Calculated results with some random noise added

At the approximate hybrid DFT (HSE06) level, the vacancy–In complex (VGa–InGa) in GaAs (remark: In_Ga–v_Ga can rearrange into a lower defect; v_Ga can rearrange into a lower defect) shows an E_bind (In_Ga^0 + v_Ga^- -> (In_Ga–v_Ga)^-, energy cost of separating the pair) of 0.59 eV.
According to approximate hybrid DFT (HSE06), the H–Ga complex (H_i–Ga_Sn) in α-SnO (No. 129) has an E_bind (Ga_Sn^- + H_i^+ -> (Ga_Sn–H_i)^0, energy cost of separating the pair) of 1.97 eV.
According to approximate hybrid DFT (HSE06), the H–N complex (H_i–N_Ge) in Ge (remark: at or just beyond a band edge in HSE06) has a donor level (0/+) above E_v of 0.06 eV.
At the approximate hybrid DFT (HSE06) level, Be_i migration in rutile SnO2 (2+ charge state) shows an E_m along [0 0 1] of 0.78 eV.
At the approximate hybrid DFT (HSE06) level, the complex formed by H at an interstitial site and a vanadium-on-Si substitution in 4H-SiC shows an E_bind (vanadium_Si^- + H_i^+ -> (vanadium_Si–H_i)^0, energy cost of separating the pair) of 1.36 eV.
According to approximate hybrid DFT (HSE06), the vacancy–Be complex (VSb–BeGa) in GaSb (remark: v_Sb can rearrange into a lower defect) has an E_bind (Be_Ga^- + v_Sb^+ + 2 h⁺ -> (Be_Ga–v_Sb)^2+, energy cost of separating the pair) of 0.88 eV.
According to approximate hybrid DFT (HSE06), the S–Hf complex (SN–HfAl) in AlN has an E_bind (neutral pair from neutral constituents, energy cost of separating the pair) of 0.64 eV.
According to approximate hybrid DFT (HSE06), Si on C's site next to a vacancy of C in C (Fd-3m) has an E_bind (Fermi level at the conduction band minimum, energy cost of separating the pair) of 8.5 eV.
According to approximate hybrid DFT (HSE06), Sb_i migration in bixbyite In2O3 (3+ charge state) (remark: In r2SCAN a form with the displaced host atom further from the guest, or the host further rearranged, lies up to 0.4 eV below the lowest compact form) has a migration barrier in all three dimensions of 1.29 eV.
At the approximate hybrid DFT (HSE06) level, the F–As complex (FO–AsGe) in rutile GeO2 shows a transition level (0/2+) above E_v of 3.05 eV.
According to approximate DFT (r2SCAN), Hf_i migration in ZnO (4+ charge state) has a migration barrier within the (0 0 1) plane of 2.52 eV.
At the approximate hybrid DFT (HSE06) level, a vacancy of Al next to interstitial H in alpha-Al2O3 (R-3c) shows an acceptor level (-/0) above E_v of 1.36 eV.